Estimates for ideal, clean interfaces

Calculations on the rutile RuO2(110)/cubic CoSi(110) interface with ML-r2SCAN+rVV10 yield a work of separation W_sep of 2.57 J/m^2.

With ML-r2SCAN+rVV10, we obtain for the rhombohedral RbLaO2(0001)/rhombohedral RbLuSe2(0001) interface a work of separation W_sep of 0.11 J/m^2.

With ML-r2SCAN+rVV10, we obtain for the A15 Nb3Te(100)/cubic GeTe(100) interface (remark: this method failed a lab check: work of separation) a work of separation W_sep of 2.5 J/m^2.

Calculations on the hexagonal K3Bi(10-10)/tetragonal CuAlSe2(101) interface with ML-r2SCAN+rVV10 yield a work of separation W_sep of 0.58 J/m^2.